Machine-learning estimates, not calculations

Task: estimate the ML-estimated DFT-HSE06 result for the Sr(Hf)–Te(O) center in polar orthorhombic hafnium oxide in Pca21, no. 29.
Answer: binding energy E_b (energy released on pairing) for Sr(Hf)^-2 + Te(O)^+2 -> (Sr(Hf)-Te(O))^0 1.57 eV